Surrogate-model predictions

ML-estimated HSE06 predicts that Ge on Si's site next to O on Si's site in 4H-SiC has a binding energy of the complex formed via Ge_Si(0) + O_Si(0) → Ge_Si–O_Si(0) of 0.24 eV. ML-HSE06 gives substitutional Te on the O site as a nearest neighbour of Ba occupying one Hf site in monoclinic HfO2 a binding energy in the neutral charge state of 3.25 eV. surrogate HSE06 predicts that the N_O-Fe_i pair in α-quartz SiO2 has a binding energy associated with N_O(-1) + Fe_i(0) → N_O–Fe_i(-1) of 0.41 eV.